Predictions of a model fitted to DFT for known or invented materials (not first-principles results).

Calculations on cubic C1 Mn2 Mo2 (Fd-3m) with ML-r2SCAN, quasi-harmonic to first order yield a r²SCAN orientation-averaged coefficient of linear thermal expansion at 300 K of 7.5 ppm/K.

With ML-r2SCAN, quasi-harmonic to first order, we obtain for cubic Ba4 Ga23 (Pm-3n) a r²SCAN orientation-averaged coefficient of linear thermal expansion at 300 K of 18.0 ppm/K.

With ML-r2SCAN, we obtain for tetragonal Eu3 O7 V2 (I4/mmm) an α_V/3 at 300 K of 9.3 ppm/K.

Calculations on cubic Co1 Cu7 (Fm-3m) with ML-r2SCAN+rVV10, quasi-harmonic to first order yield a r²SCAN orientation-averaged coefficient of linear thermal expansion at 300 K of 13.8 ppm/K.

Calculations on trigonal Co1 Ga4 N5 (P3m1) with ML-r2SCAN, quasi-harmonic to first order yield a r²SCAN orientation-averaged coefficient of linear thermal expansion at 300 K of 4.1 ppm/K.

Calculations on monoclinic Al7 V3 (C2/m) with ML-r2SCAN yield an α_V/3 at 300 K of 10.6 ppm/K.

With ML-r2SCAN, quasi-harmonic to first order, we obtain for trigonal aluminum vanadate (AlVO₄) (P321) a r²SCAN orientation-averaged coefficient of linear thermal expansion at 300 K of 11.8 ppm/K.

Calculations on orthorhombic tetracalcium aluminoferrite (Ca₂FeAlO₅) (Pmc2₁) with ML-r2SCAN+U yield an α_V/3 at 300 K of 10.3 ppm/K.

With ML-r2SCAN, quasi-harmonic to first order, we obtain for BeBi4O9 (P2/c) a r²SCAN orientation-averaged coefficient of linear thermal expansion at 300 K of 6.2 ppm/K.

Calculations on rhombohedral N1 Nd3 S3 (R3c) with ML-r2SCAN, quasi-harmonic to first order yield a r²SCAN orientation-averaged coefficient of linear thermal expansion at 300 K of 12.5 ppm/K.

With ML-r2SCAN, we obtain for Ba5Ni10Sn6Ge4O35 (I4/mmm) an α_V/3 at 300 K of 7.9 ppm/K.

With ML-r2SCAN+rVV10, quasi-harmonic to first order, we obtain for orthorhombic Ge1 Si2 Sr2 Zn1 (Pmm2) a r²SCAN orientation-averaged coefficient of linear thermal expansion at 300 K of 13.9 ppm/K.